Q: What does ML-r²SCAN+rVV10 give for amorphous S92Al8 oxide (remark: a learned potential made the glass)?
A: The elastic modulus is 41.4 GPa.